Y2Au3Cu6 [P-62m] by ML-r²SCAN -> spectral reflectance R(λ) at 650 nm 69.5 %
MnMo3Pt12 [C2/m] by ML-r²SCAN -> spectral reflectance R(λ) at 650 nm 65.1 %
orthorhombic Zr₃Ni₉Ru₁₆ [Cmmm] by ML-r²SCAN -> spectral reflectance R(λ) at 650 nm 69.8 %
HfCdSe [P4/nmm] by ML-r²SCAN -> spectral reflectance R(λ) at 650 nm 51.4 %